Surrogate-model predictions

ML-predicted r²SCAN+rVV10 run on tetragonal NbP (103) on monoclinic TaS3 (10-1) finished: work of separation = 0.56 J/m²
ML-predicted r²SCAN+rVV10 run on orthorhombic SrCaGe (100) on orthorhombic Cs2P3 (001) finished: work of separation = 0.5 J/m²